Estimates from a network trained on simulations (not simulated directly).

Calculations on Li3Cr2HfS6 [C2/m] with ML-r²SCAN yield an A_U of 0.64.